Output of a DFT surrogate:

ML-DFT (r2SCAN) run on hexagonal C3Hf2Pb2Ti2 [#189] finished: estimated band gap = 0.00 eV
ML-SCAN run on SiSn2 [Fm-3m] finished: estimated band gap = 0.00 eV
ML-DFT (r2SCAN) run on orthorhombic Ga4LaRu [#38] finished: estimated band gap = 0.00 eV
ML-r2SCAN+rVV10 run on monoclinic BCdLiS3 [#9] finished: estimated band gap = 2.96 eV
ML-DFT (r2SCAN) run on cubic AlMnNi2 [#216] finished: estimated band gap = 0.00 eV
ML-DFT (r2SCAN) run on orthorhombic GaGeLaNi2Sc [#62] finished: estimated band gap = 0.00 eV
ML-DFT (r2SCAN) run on hexagonal FGeNb [#187] finished: estimated band gap = 0.00 eV
ML-DFT (r2SCAN) run on tetragonal Ga5N7YZn2 [#107] finished: estimated band gap = 0.00 eV